| formula | theory | ΦBn [eV] |
|---|---|---|
| Pd(001) on diamond-type C(001) | ML-r2SCAN+rVV10 with HSE06 band edges | 4.46 |
| Rh(111) on MgAl2O4(001) (spinel structure) | ML-r2SCAN+rVV10 with HSE06 band edges | 3.63 |
| Cr(110) on YOF(0001) | ML-r2SCAN+rVV10 with HSE06 band edges | 2.37 |
| Ni(001) on Mg₂SiO₄(100) | ML-r2SCAN+rVV10 with HSE06 band edges | 3.33 |
| CuAu(101) on SrF2(110) (fluorite structure) | ML-r2SCAN+rVV10 with HSE06 band edges | 4.39 |
| Al(111) on CaCO₃(101̄4) | ML-r2SCAN+rVV10 with HSE06 band edges | 2.77 |
| RuAl(110) on Si₂N₂O(110) | ML-r2SCAN+rVV10 with HSE06 band edges | 4.14 |
| K(110) on MgAl2O4(001) (spinel structure) | ML-r2SCAN+rVV10 with HSE06 band edges | 1.53 |
| Fe(110) on ZrSiO₄(100) | ML-r2SCAN+rVV10 with HSE06 band edges | 1.98 |
| Co(0001) on CaTiO₃(100) | ML-r2SCAN+rVV10 with HSE06 band edges | 0.17 |
| AgMg(110) on C(111) (diamond structure) | ML-r2SCAN+rVV10 with HSE06 band edges | 3.78 |
| Au(111) on BaSO₄(001) | ML-r2SCAN+rVV10 with HSE06 band edges | 4.95 |
| Tl(0001) on CaZrO₃(001) | ML-r2SCAN+rVV10 with HSE06 band edges | 1.81 |
| Pt₃Sn(111) on Sr-terminated SrSnO₃(010) | ML-r2SCAN+rVV10 with HSE06 band edges | 0.94 |
| Sn(100) on rutile-type GeO₂(110) | ML-r2SCAN+rVV10 with HSE06 band edges | 0.53 |
| Ga(010) on BaWO₄(001) | ML-r2SCAN+rVV10 with HSE06 band edges | 1.91 |